Values estimated by a neural network for materials that may not exist:

* orthorhombic ScOCl (Pmmn): ML-r2SCAN+U+rVV10 bulk modulus K 41.5 GPa
* cubic GaMg$_3$Pr$_4$ (Im$\bar{3}$m): ML-r2SCAN G 24.2 GPa
* amorphous zirconium aluminum hafnium oxide (Zr$_{0.55}$Al$_{0.24}$Hf$_{0.21}$O$_{1.88}$): ML-r2SCAN with HSE06's shift (remark: a learned potential made the glass; this method failed a lab check) estimated E$_g$ (Tauc) 5.26 eV
* P63/mmc BN(0001) on F-43m ScPdSb(110): ML-r2SCAN+rVV10 with HSE06 band edges valence band offset E$_v$(BN) − E$_v$(ScPdSb) -3.53 eV
* hexagonal YK$_3$Si$_2$O$_7$ (P6$_3$/mcm): ML-r2SCAN ΔH$_f$ -2.94 eV per atom
* Ti2TaB (Cmcm): ML-r2SCAN bulk modulus K 175 GPa
* monoclinic Al$_5$Ca$_2$F$_{19}$ (C2): ML-r2SCAN estimated band gap 7.71 eV
* YAuO3 (Pbcm), at 300 K: ML-r2SCAN isotopically pure κ$_{ph}$ 9.5 W/mK